Learned estimates of DFT results for possibly hypothetical materials.

formula; symmetry; method; E_f [eV/atom]
tetragonal TiZr2O6; P42/mnm; ML-r²SCAN+rVV10; -3.60